## Rh3YP (I4mm), (110) facet
ML-r²SCAN results
surface energy: 1.78 J/m²